ML-r2SCAN+rVV10 gives a-MgO-SnO2-SiO2-WO3 (molar ratio 58:19:15:8) (remark: a learned potential made the glass) a modulus of elasticity in tension of 113 GPa.

ML-r2SCAN+rVV10 gives amorphous MgO/SiO2-doped HfO2 (12 mol% MgO and 7 mol% SiO2) (remark: a learned potential made the glass) a modulus of elasticity in tension of 144 GPa.

ML-r2SCAN meta-GGA gives amorphous Mn88Hf12 (remark: a learned potential made the glass; the modulus is about 15% above a fully relaxed glass's) a modulus of elasticity in tension of 95 GPa.

ML-r2SCAN+rVV10 gives a-Se86Si14 (remark: a learned potential made the glass) a modulus of elasticity in tension of 11.4 GPa.

ML-r2SCAN+rVV10 gives a-Ta2O5-SrO (molar ratio 37:63) (remark: a learned potential made the glass) a modulus of elasticity in tension of 67 GPa.

ML-r2SCAN+rVV10 gives a-SiO2-B2O3-ZrO2 (molar ratio 68.9:11.1:20) (remark: a learned potential made the glass) a modulus of elasticity in tension of 58 GPa.

ML-r2SCAN+rVV10 gives amorphous Ir74Al16Ba10 oxide (remark: a learned potential made the glass) a modulus of elasticity in tension of 82 GPa.

ML-r2SCAN+rVV10 predicts that a-Al2O3-La2O3-HfO2-Y2O3 (molar ratio 29.6:24:40:6.4) (remark: a learned potential made the glass) has a modulus of elasticity in tension of 111 GPa.